Predictions of a model fitted to DFT

According to ML-r²SCAN+U, tetragonal BaF6Ni2 (P4/m) has an average electron effective mass of 13.4 m0.

At the ML-DFT-r2SCAN level, a (10-10)-oriented surface of hexagonal GeLiNd3S7 (P6_3) (remark: 4f levels left out) shows an ionisation energy of 5.46 eV.

According to ML-DFT-r2SCAN, orthorhombic Au6Cu2PdRhY2 (Fmm2) has an ωp of 3.86 eV.

According to ML-DFT-r2SCAN, amorphous Si54Ir33B13 (2.474 g/cm3) (remark: a learned potential made the glass) has a static relative permittivity εr of 17.4.

According to ML-DFT-r2SCAN, cubic AsO4Tl3 (I-43m) has an ε(0) of 18.6.

At the ML-r²SCAN+U level, orthorhombic InO3V (I2_12_12_1) shows a mean linear CTE at 300 K of 6.2 ppm/°C.

At the ML-DFT-r2SCAN level, cubic AsO5Sc7 (P4_332) shows an ωp of 1.84 eV.

At the ML-DFT-r2SCAN level, Cd2SeTe (110) with a ZrGe2 overlayer shows an interface energy E_int of 0.27 J/m^2.